# Properties predicted by machine learning for possibly hypothetical materials

According to ML-DFT (r2SCAN), tetragonal Ta2ZnIrSr [P4/mmm] has an interband imaginary permittivity ε″ at 0.5 eV of 23.

According to ML-DFT (r2SCAN), hexagonal Al17Mn4GdAc2 [P6/mmm] has an interband imaginary permittivity ε″ at 0.5 eV of 65.

At the ML-DFT (r2SCAN) level, orthorhombic Al2Ni2Y [Cmcm] shows an interband imaginary permittivity ε″ at 0.5 eV of 73.

At the ML-DFT (r2SCAN) level, cubic VUBa2Se6 [Fm-3m] shows an interband imaginary permittivity ε″ at 0.5 eV of 12.

According to ML-DFT (r2SCAN), ScRhMgSi2 [I-4m2] has an interband imaginary permittivity ε″ at 0.5 eV of 34.

At the ML-DFT (r2SCAN) level, Sc2Pt9Ga [P4/mmm] shows an interband imaginary permittivity ε″ at 0.5 eV of 36.

At the ML-DFT (r2SCAN) level, YbZnPb4 [Cmcm] shows an interband imaginary permittivity ε″ at 0.5 eV of 147.

At the ML-DFT (r2SCAN) level, cubic GaCuPtTi [F-43m] shows an interband imaginary permittivity ε″ at 0.5 eV of 1.4.

According to ML-DFT (r2SCAN), triclinic Al5Sn4Zn2 [P-1] has an interband imaginary permittivity ε″ at 0.5 eV of 201.

At the ML-DFT (r2SCAN) level, hexagonal Mo3InS3 [P63/m] shows an interband imaginary permittivity ε″ at 0.5 eV of 0.5.

According to ML-DFT (r2SCAN), hexagonal Os3SrSi2 [P6/mmm] has an interband imaginary permittivity ε″ at 0.5 eV of 78.

According to ML-DFT (r2SCAN), monoclinic Ni3La3Si [C2/m] has an interband imaginary permittivity ε″ at 0.5 eV of 78.

According to ML-DFT (r2SCAN), monoclinic Cu2Ir3Zr2 [C2/m] has an interband imaginary permittivity ε″ at 0.5 eV of 58.

According to ML-DFT (r2SCAN), tetragonal NbTa4C5 [I4/mmm] has an interband imaginary permittivity ε″ at 0.5 eV of 43.

At the ML-DFT (r2SCAN) level, tetragonal AlZnPd2La [I-4m2] shows an interband imaginary permittivity ε″ at 0.5 eV of 86.

At the ML-DFT (r2SCAN) level, Ca3Hg2Ge4 [C2/m] shows an interband imaginary permittivity ε″ at 0.5 eV of 20.

According to ML-DFT (r2SCAN), tetragonal Pt9CoZr2 [P4/mmm] has an interband imaginary permittivity ε″ at 0.5 eV of 35.

At the ML-DFT (r2SCAN) level, tetragonal W3VNi2 [P4/mmm] shows an interband imaginary permittivity ε″ at 0.5 eV of 87.

According to ML-DFT (r2SCAN), orthorhombic YSiGa3 [Cmcm] has an interband imaginary permittivity ε″ at 0.5 eV of 75.

At the ML-DFT (r2SCAN) level, orthorhombic ZnPtPd2 [Cmmm] shows an interband imaginary permittivity ε″ at 0.5 eV of 66.

According to ML-DFT (r2SCAN), monoclinic Bi2Sr3Sb2 [C2/m] has an interband imaginary permittivity ε″ at 0.5 eV of 8.

At the ML-DFT (r2SCAN) level, hexagonal dimagnesium germanide (Mg2Ge) [P-62m] shows an interband imaginary permittivity ε″ at 0.5 eV of 4.4.

According to ML-DFT (r2SCAN), trigonal Zn2CuSc [P-3c1] has an interband imaginary permittivity ε″ at 0.5 eV of 58.

According to ML-DFT (r2SCAN), hexagonal Sn3TiLa [P63/mmc] has an interband imaginary permittivity ε″ at 0.5 eV of 36.

At the ML-DFT (r2SCAN) level, orthorhombic H2Co5Pt4 [Fmmm] shows an interband imaginary permittivity ε″ at 0.5 eV of 86.

According to ML-DFT (r2SCAN), orthorhombic Ni12V2NbTa3 [Cmme] has an interband imaginary permittivity ε″ at 0.5 eV of 59.

According to ML-DFT (r2SCAN), tetragonal PtRu2W [P4/mmm] has an interband imaginary permittivity ε″ at 0.5 eV of 42.

At the ML-DFT (r2SCAN) level, tetragonal InSr2AsN [P4/mmm] shows an interband imaginary permittivity ε″ at 0.5 eV of 2.0.

According to ML-DFT (r2SCAN), monoclinic Zn2NiZrLa [C2/m] has an interband imaginary permittivity ε″ at 0.5 eV of 80.

At the ML-DFT (r2SCAN) level, ScTaCo [Pnma] shows an interband imaginary permittivity ε″ at 0.5 eV of 42.

According to ML-DFT (r2SCAN), orthorhombic RuSr2O3 [Immm] has an interband imaginary permittivity ε″ at 0.5 eV of 1.2.

According to ML-DFT (r2SCAN), monoclinic Au3Ca3Si [C2/m] has an interband imaginary permittivity ε″ at 0.5 eV of 63.